Machine-learning estimates, not calculations

{"formula": "zinc-blende ZnSe", "sg": "F-43m", "case": "Ca on Zn's site next to interstitial Be", "xc": "ML-estimated hybrid DFT (HSE06)", "binding energy (positive if they attract) (Ca_Zn(0) + Be_i(0) → Ca_Zn–Be_i(0)) [eV]": 0.2}
{"formula": "diamond cubic Si", "case": "vanadium interstitial next to Sn at a substitutional site", "xc": "ML-hybrid DFT (HSE06)", "binding energy (positive if they attract) (Sn_Si(0) + vanadium_i(+1) → Sn_Si–vanadium_i(+1)) [eV]": 0.17}
{"formula": "HfO2", "sg": "Pca21", "case": "Ca on Hf's site next to Ca on Hf's site", "xc": "ML-estimated hybrid DFT (HSE06)", "binding energy (positive if they attract) (Ca_Hf(-2) + Ca_Hf(0) → Ca_Hf–Ca_Hf(-2)) [eV]": 0.6}
{"formula": "h-BN", "sg": "P63/mmc, hexagonal", "case": "Sc–F defect pair (ScB–FN)", "xc": "ML-predicted hybrid DFT (HSE06)", "binding energy (positive if they attract) (Fermi level at mid-gap) [eV]": 2.56}
{"formula": "beta-Si3N4", "case": "Mn–Mg defect pair (Mn_i–Mg_Si)", "xc": "surrogate hybrid DFT (HSE06)", "binding energy (positive if they attract) (Fermi level at the valence band's top) [eV]": 2.48}
{"formula": "4H-SiC", "sg": "P63mc", "case": "interstitial C next to interstitial Mn", "xc": "ML-estimated hybrid DFT (HSE06)", "binding energy (positive if they attract) (C_i(-1) + Mn_i(0) → C_i–Mn_i(-1)) [eV]": 2.77}
{"formula": "2H-AlN", "case": "Co–Si defect pair (Co_i–Si_Al)", "xc": "surrogate hybrid DFT (HSE06)", "binding energy (positive if they attract) (Fermi level at the valence band's top) [eV]": -1.4}
{"formula": "C", "sg": "Fd-3m", "case": "Be on C's site next to Lu on C's site", "xc": "ML-estimated hybrid DFT (HSE06)", "binding energy (positive if they attract) (Be_C(0) + Lu_C(+1) → Be_C–Lu_C(+1)) [eV]": 6.26}
{"formula": "wurtzite GaN", "case": "Co–C defect pair (Co_i–C_i)", "xc": "ML-estimated hybrid DFT (HSE06)", "binding energy (positive if they attract) (C_i(+1) + Co_i(+1) → C_i–Co_i(+2)) [eV]": 0.42}
{"formula": "ceria (CeO2)", "case": "Li–Hf defect pair (LiCe–HfCe)", "xc": "estimated hybrid DFT (HSE06)", "binding energy (positive if they attract) (between neutral defects) [eV]": 0.53}
{"formula": "α-quartz SiO2", "case": "Sc–P defect pair (ScSi–PSi)", "xc": "estimated hybrid DFT (HSE06)", "binding energy (positive if they attract) (Fermi level at the conduction band's bottom) [eV]": 0.17}
{"formula": "2H-MoS2", "case": "Sn–P defect pair (SnMo–PMo)", "xc": "ML-estimated hybrid DFT (HSE06)", "binding energy (positive if they attract) (between neutral defects) [eV]": 0.29}